Properties predicted by machine learning for materials that may not exist (not first-principles results).

According to ML-hybrid DFT (HSE06), a-Te$_{0.58}$Si$_{0.16}$Se$_{0.16}$O$_{0.1}$ (remark: a learned potential made the glass) has a predicted gap without tail states of 1.65 eV.
At the ML-r2SCAN+rVV10 level, the cubic Laves phase MgCu$_{2}$ (110)/cubic Ge (111) interface (remark: this method failed a lab check) shows a work of separation of 2.35 J/m².
At the ML-r2SCAN with hybrid band edges level, the a-Ta$_{0.6}$N$_{0.4}$O$_{2.1}$/4H-SiC heterojunction (remark: a learned potential made the glass; this method failed a lab check) shows an electron barrier of 0.26 eV.
According to ML-DFT (r2SCAN), the Au host with F solute at T = 400 K has a free energy of segregation to grain boundaries of -0.50 eV.